Estimated by a model fitted to DFT

zinc-blende InP in F-43m, Cl on P's site next to interstitial P; estimated HSE06; pair binding energy (positive = bound) for E<sub>F</sub> = E<sub>v</sub> + E<sub>g</sub>/2: 0.73 eV
wurtzite GaN in No. 186, Li–H defect pair (Li<sub>i</sub>–H<sub>i</sub>); ML-predicted HSE06; pair binding energy (positive = bound) for (H<sub>i</sub>-Li<sub>i</sub>) (q = +2) formed from H<sub>i</sub> (q = +1) + Li<sub>i</sub> (q = +1): -0.23 eV
CaF2 in Fm-3m, N on F's site next to S on F's site; ML-HSE06; pair binding energy (positive = bound) for (N<sub>F</sub>-S<sub>F</sub>) (q = +6) formed from N<sub>F</sub> (q = +3) + S<sub>F</sub> (q = +3): -0.95 eV
α-Al2O3 in R-3c, N on O's site next to Sn on Al's site; estimated HSE06; pair binding energy (positive = bound) for (N<sub>O</sub>-Sn<sub>Al</sub>) (q = +2) formed from N<sub>O</sub> (q = +1) + Sn<sub>Al</sub> (q = +1): -0.09 eV
rutile SnO2 in P42/mnm, Ga on Sn's site next to Li on Sn's site; ML-HSE06; pair binding energy (positive = bound) for (Ga<sub>Sn</sub>-Li<sub>Sn</sub>) (q = +1) formed from Ga<sub>Sn</sub> (q = 0) + Li<sub>Sn</sub> (q = +1): 1.26 eV
cuprite (Cu<sub>2</sub>O), Te–Be defect pair (Te<sub>O</sub>–Be<sub>Cu</sub>); surrogate HSE06; pair binding energy (positive = bound) for (Be<sub>Cu</sub>-Te<sub>O</sub>) (q = 0) formed from Be<sub>Cu</sub> (q = 0) + Te<sub>O</sub> (q = 0): 0.71 eV
alpha-quartz GeO<sub>2</sub> in No. 152, Hf–B defect pair (Hf<sub>Ge</sub>–B<sub>Ge</sub>); surrogate HSE06; pair binding energy (positive = bound) for n-type limit, E<sub>F</sub> = E<sub>c</sub>: 0.28 eV
monoclinic ZrO<sub>2</sub> in No. 14, Mn–F defect pair (Mn<sub>i</sub>–F<sub>O</sub>); ML-estimated HSE06; pair binding energy (positive = bound) for neutral pair from neutral constituents: 0.91 eV
Si2N2O in Cmc21, Cl on O's site next to S on O's site; estimated HSE06; pair binding energy (positive = bound) for (Cl<sub>O</sub>-S<sub>O</sub>) (q = +2) formed from Cl<sub>O</sub> (q = +1) + S<sub>O</sub> (q = +1): -0.35 eV
β-Ga<sub>2</sub>O<sub>3</sub> in No. 12, N–C defect pair (N<sub>O</sub>–C<sub>O</sub>); surrogate HSE06; pair binding energy (positive = bound) for (C<sub>O</sub>-N<sub>O</sub>) (q = +3) formed from C<sub>O</sub> (q = +3) + N<sub>O</sub> (q = 0): 3.25 eV
tetragonal SnO, Hf–As defect pair (Hf<sub>Sn</sub>–As<sub>O</sub>); ML-HSE06; pair binding energy (positive = bound) for neutral pair from neutral constituents: 0.32 eV
zircon-type ZrSiO<sub>4</sub>, W–Cl defect pair (W<sub>Zr</sub>–Cl<sub>O</sub>); ML-estimated HSE06; pair binding energy (positive = bound) for (Cl<sub>O</sub>-W<sub>Zr</sub>) (q = -3) formed from Cl<sub>O</sub> (q = -1) + W<sub>Zr</sub> (q = -2): 1.35 eV
diamond-cubic Ge in No. 227, F–Sn defect pair (F<sub>i</sub>–Sn<sub>Ge</sub>); estimated HSE06; pair binding energy (positive = bound) for neutral pair from neutral constituents: -0.01 eV
4H-SiC in No. 186, Zr–Sc defect pair (Zr<sub>C</sub>–Sc<sub>Si</sub>); surrogate HSE06; pair binding energy (positive = bound) for (Sc<sub>Si</sub>-Zr<sub>C</sub>) (q = +3) formed from Sc<sub>Si</sub> (q = 0) + Zr<sub>C</sub> (q = +3): 1.99 eV
alpha-quartz SiO<sub>2</sub>, P–Ba defect pair (P<sub>Si</sub>–Ba<sub>Si</sub>); ML-predicted HSE06; pair binding energy (positive = bound) for n-type limit, E<sub>F</sub> = E<sub>c</sub>: 0.06 eV
cubic In<sub>2</sub>O<sub>3</sub>, Zn–Ta defect pair (Zn<sub>In</sub>–Ta<sub>In</sub>); ML-predicted HSE06; pair binding energy (positive = bound) for (Ta<sub>In</sub>-Zn<sub>In</sub>) (q = +2) formed from Ta<sub>In</sub> (q = +2) + Zn<sub>In</sub> (q = 0): 0.39 eV
monoclinic HfO<sub>2</sub>, Nb–Na defect pair (Nb<sub>Hf</sub>–Na<sub>Hf</sub>); ML-predicted HSE06; pair binding energy (positive = bound) for (Na<sub>Hf</sub>-Nb<sub>Hf</sub>) (q = -2) formed from Na<sub>Hf</sub> (q = -3) + Nb<sub>Hf</sub> (q = +1): 0.99 eV
wurtzite AlN in No. 186, Si–Al defect pair (Si<sub>Al</sub>–Al<sub>N</sub>); estimated HSE06; pair binding energy (positive = bound) for (Al<sub>N</sub>-Si<sub>Al</sub>) (q = +3) formed from Al<sub>N</sub> (q = +2) + Si<sub>Al</sub> (q = +1): -0.32 eV
zinc blende ZnTe, H–In defect pair (H<sub>i</sub>–In<sub>Zn</sub>); ML-predicted HSE06; pair binding energy (positive = bound) for p-type limit, E<sub>F</sub> = E<sub>v</sub>: -0.3 eV
zinc blende AlAs in No. 216, Cl–Be defect pair (Cl<sub>As</sub>–Be<sub>Al</sub>); ML-estimated HSE06; pair binding energy (positive = bound) for (Be<sub>Al</sub>-Cl<sub>As</sub>) (q = 0) formed from Be<sub>Al</sub> (q = -1) + Cl<sub>As</sub> (q = +1): 0.83 eV
InGaZnO4 in P2/m, Ti on In's site next to a vacancy of Ga, an ordered alloy; ML-HSE06; pair binding energy (positive = bound) for (Ti<sub>In</sub>-V<sub>Ga</sub>) (q = -1) formed from Ti<sub>In</sub> (q = +1) + V<sub>Ga</sub> (q = -2): 0.9 eV
zinc blende GaP in No. 216, N–Al defect pair (N<sub>i</sub>–Al<sub>Ga</sub>); estimated HSE06; pair binding energy (positive = bound) for (Al<sub>Ga</sub>-N<sub>i</sub>) (q = 0) formed from Al<sub>Ga</sub> (q = 0) + N<sub>i</sub> (q = 0): 0.32 eV
cubic BAs in No. 216, Ta–N defect pair (Ta<sub>B</sub>–N<sub>As</sub>); ML-estimated HSE06; pair binding energy (positive = bound) for (N<sub>As</sub>-Ta<sub>B</sub>) (q = +2) formed from N<sub>As</sub> (q = 0) + Ta<sub>B</sub> (q = +2): 0.86 eV
diamond cubic Si in No. 227, Zn–Ni defect pair (Zn<sub>Si</sub>–Ni<sub>Si</sub>); ML-estimated HSE06; pair binding energy (positive = bound) for (Ni<sub>Si</sub>-Zn<sub>Si</sub>) (q = -2) formed from Ni<sub>Si</sub> (q = 0) + Zn<sub>Si</sub> (q = -2): 0.83 eV
CuAu-type In<sub>0.5</sub>Ga<sub>0.5</sub>As, Hf–Be defect pair (Hf<sub>In</sub>–Be<sub>Ga</sub>), ordered alloy phase; ML-HSE06; pair binding energy (positive = bound) for neutral pair from neutral constituents: 0.88 eV
2H-MoS2 in P63/mmc, As on S's site next to P on S's site; estimated HSE06; pair binding energy (positive = bound) for (As<sub>S</sub>-P<sub>S</sub>) (q = -1) formed from As<sub>S</sub> (q = 0) + P<sub>S</sub> (q = -1): 0.18 eV
rhombohedral LaAlO3 in R-3c, C on O's site next to Sb on La's site; surrogate HSE06; pair binding energy (positive = bound) for neutral pair from neutral constituents: 2.25 eV
h-BN in P63/mmc, F on N's site next to Sc on B's site; ML-estimated HSE06; pair binding energy (positive = bound) for (F<sub>N</sub>-Sc<sub>B</sub>) (q = 0) formed from F<sub>N</sub> (q = 0) + Sc<sub>B</sub> (q = 0): 2.47 eV
cubic diamond (C), Mn–Cu defect pair (Mn<sub>i</sub>–Cu<sub>i</sub>); surrogate HSE06; pair binding energy (positive = bound) for (Cu<sub>i</sub>-Mn<sub>i</sub>) (q = +3) formed from Cu<sub>i</sub> (q = +1) + Mn<sub>i</sub> (q = +2): -1.17 eV
zinc blende GaAs, Zn–Ti defect pair (Zn<sub>Ga</sub>–Ti<sub>Ga</sub>); ML-estimated HSE06; pair binding energy (positive = bound) for (Ti<sub>Ga</sub>-Zn<sub>Ga</sub>) (q = -1) formed from Ti<sub>Ga</sub> (q = 0) + Zn<sub>Ga</sub> (q = -1): 0.04 eV
beta-Si<sub>3</sub>N<sub>4</sub>, H–Ta defect pair (H<sub>i</sub>–Ta<sub>Si</sub>); ML-HSE06; pair binding energy (positive = bound) for n-type limit, E<sub>F</sub> = E<sub>c</sub>: 0.1 eV
ordered Hf<sub>0.5</sub>Zr<sub>0.5</sub>O<sub>2</sub> in No. 7, Si–Ca defect pair (Si<sub>Hf</sub>–Ca<sub>Zr</sub>), ordered alloy phase; estimated HSE06; pair binding energy (positive = bound) for (Ca<sub>Zr</sub>-Si<sub>Hf</sub>) (q = -2) formed from Ca<sub>Zr</sub> (q = -2) + Si<sub>Hf</sub> (q = 0): 0.58 eV